Ti3PbO8 [No. 10], (100) face by ML-RPBE => adsorption energy of atomic hydrogen at the GGA-RPBE level -1.18 eV
amorphous germanium-silicon-arsenic-selenium-sulfur (15 at.% Ge, 16 at.% Si, 15 at.% As, 19 at.% Se and 35 at.% S) by an ML model of a learned potential => volumetric mass density 2.99 g/cc
MgF2(110)/BiF3(010) by ML-r²SCAN+rVV10 (remark: this method failed a lab check) => work of interfacial separation 0.84 J/m^2
Mg2HgSe3 [No. 194] by ML-r²SCAN+D4 => ΔH_f -0.99 eV atom⁻¹
LiInMo3O8 [No. 156], Ag at the Mo position (Ag(Mo)) by ML-HSE (remark: further charges may be stable) => acceptor ionization energy (0/-) 1.71 eV
Li5Al3Rh2Se10 [No. 122] by ML-r²SCAN+rVV10 => ΔH_f -1.01 eV atom⁻¹
Ca8MnPd2 [Cm] by ML-r²SCAN => free-carrier plasma frequency 2.07 eV
Al(110)/Ag2BaSnS4(010) by ML-r²SCAN+rVV10 with HSE06 band edges (remark: this method failed a lab check) => Schottky barrier Φ_n 0.85 eV
amorphous Al28Ba4Te68 by ML-r²SCAN+rVV10 (remark: a learned potential made the glass) => volumetric mass density 4.89 g/cc
amorphous germanium-phosphorus-tellurium-sulfur (12 at.% Ge, 25 at.% P, 43 at.% Te and 20 at.% S) by ML-r²SCAN with HSE06's shift (remark: a learned potential made the glass; this method failed a lab check) => predicted optical gap E_opt from Tauc extrapolation 0.77 eV
AgMg(110) on LiCl(110) (rock salt structure) by ML-r²SCAN+rVV10 (remark: this method failed a lab check) => work of separation (WoS) 0.43 J/m^2
amorphous Se83Zn11Y6 oxide by an ML model of a learned potential => volumetric mass density 3.78 g/cc
Bi(0001)/CuAl2-type Ta2B(101) by ML-r²SCAN+rVV10 (remark: this method failed a lab check) => work of separation (WoS) 2.12 J/m^2
F-43m CdS(111)A on I-42m Cu2CdSiTe4(110) by ML-r²SCAN+rVV10 with HSE06 band edges => VBO (film relative to the substrate) -1.13 eV
PdCu3/GaP(001) by ML-r²SCAN with HSE06 band edges (remark: this method failed a lab check) => Schottky barrier Φ_n 1.26 eV
CuMn2O4 [I41/amd], (105) surface by ML-RPBE => adsorption energy of atomic chlorine at the GGA-RPBE level -0.39 eV
ordered Zr0.5Ti0.5HSeCl [No. 4] by ML-r²SCAN+rVV10 => hole mass 0.88 m₀
NdGaTe2 [Cmcm] by ML-r²SCAN+rVV10 => ΔH_f -1.15 eV atom⁻¹
amorphous germanium-arsenic-sulfur (31 at.% Ge, 34 at.% As and 35 at.% S) by ML-r²SCAN with HSE06's shift (remark: a learned potential made the glass; this method failed a lab check) => predicted optical gap E_opt from Tauc extrapolation 1.10 eV
Ta6Cd15Bi5S36 [No. 227] by ML-r²SCAN => predicted E_gap 0.00 eV
Li4Ce3BiTe8 [No. 166] by ML-r²SCAN+rVV10 => hole mass 20.4 m₀
In0.375Al0.625P/In0.625Al0.375As0.875P0.125 heterostructure, strained to InP (110) by ML-HSE06 + SOC (remark: this method failed a lab check) => CBO (second layer relative to the first layer) -0.11 eV
Zr3In/AlGaAs2(001) by ML-r²SCAN with HSE06 band edges (remark: this method failed a lab check) => Schottky barrier Φ_n 0.68 eV
amorphous Al-Si-La-O-N (cation ratio Al:Si:La = 48:38:14, N/(N+O) = 0.2) by an ML model of a learned potential => volumetric mass density 3.42 g/cc
BaHf0.25Ti0.75O3/Y0.5Bi0.5Sc0.75Lu0.25O3 heterostructure, strained to Ba0.5Ca0.5ZrO3 (001) by an ML model of a dielectric-dependent hybrid + SOC (remark: this method failed a lab check) => CBO (second layer relative to the first layer) 1.55 eV
Li13I17 [No. 5] by ML-r²SCAN => hole mass 2.03 m₀
ordered HgSnSb0.5As1.5 [No. 5], As and Sb on each other's sites, charge: 0 by ML-r²SCAN+rVV10 => formation energy of a close antisite pair -0.05 eV
Cs3Sc3NpS8 [No. 166] by ML-r²SCAN+rVV10 => effective mass of electrons 3.2 m₀
amorphous Si91Ni9 oxynitride with 57% N by ML-r²SCAN+rVV10 (remark: a learned potential made the glass) => volumetric mass density 2.95 g/cc
Hg0.25Mg0.75S0.375Se0.3125Te0.3125/In0.5Ga0.5P heterostructure, strained to InP (110) by ML-HSE06 + SOC (remark: this method failed a lab check) => CBO (second layer relative to the first layer) -0.15 eV
Sr3Te2Se [No. 164], (11-20) face, from the bulk band edges by ML-r²SCAN+rVV10 => IP 4.60 eV
Tl2GeTe [I222], (010) surface by ML-r²SCAN+rVV10 => IP 4.20 eV